Rough figures, taken from calculations and perturbed at random.

Result for O_i at the Ge/Si₀.₂₅Ge₀.₇₅(001) heterointerface (areal density 0.79 × 10¹⁴ cm⁻²) (remark: the alloy is an ordered stand-in), approximate r²SCAN level, segregation energy relative to bulk germanium: -1.76 eV.
With exchange and correlation described by approximate r²SCAN, the segregation energy from bulk Si₀.₅Ge₀.₅ for bismuth substituted for germanium or silicon at the interface of Si₀.₅Ge₀.₅ grown on Si(001) (areal density 0.84 × 10¹⁴ cm⁻²) (remark: the alloy is an ordered stand-in) is 0.0 eV.
What does approximate HSE06 give for the segregation energy relative to bulk silicon of H as an interstitial at the interface of Ge on Si(111) (1.95×10¹⁴ per cm²)? about 0.0 eV.
Turning to substitutional P on Ge or Si sites at the Ge/Si₀.₂₅Ge₀.₇₅(001) interface (areal density 1.59 × 10¹⁴ cm⁻²) (remark: the alloy is an ordered stand-in), the approximate r²SCAN segregation energy from bulk Si₀.₂₅Ge₀.₇₅ amounts to about -0.1 eV.
The approximate HSE06 functional places the segregation energy from bulk Al₀.₂₅Ga₀.₇₅As for B substituting for Al or Ga at the Al₀.₂₅Ga₀.₇₅As/GaAs(001) interface (areal density 1.56 × 10¹⁴ cm⁻²) at about -0.1 eV.
The table lists the approximate r²SCAN segregation energy from bulk AlN for Be substituting for Al or Ga at the AlN/GaN(0001) interface (areal density 2.85 × 10¹⁴ cm⁻²) as about -0.34 eV.
Note on Cd in place of Al or Ga at the interface of Al0.25Ga0.75As on GaAs(001) (1.56×10¹⁴ per cm²): segregation energy from bulk Al₀.₂₅Ga₀.₇₅As with approximate HSE06 is about 0.01 eV.
For the segregation energy from bulk Si₀.₇₅Ge₀.₂₅ of bismuth substituted for germanium or silicon at the interface of Si₀.₇₅Ge₀.₂₅ grown on Si(110) (areal density 1.19 × 10¹⁴ cm⁻²) (remark: the alloy is an ordered stand-in), approximate HSE06 yields about 0.01 eV.
Estimated segregation energy from bulk InP for an interstitial fluorine atom at the interface of In₀.₅Ga₀.₅As grown on (001)-oriented InP (areal density 1.43 × 10¹⁴ cm⁻²) (approximate HSE06): about -0.2 eV.
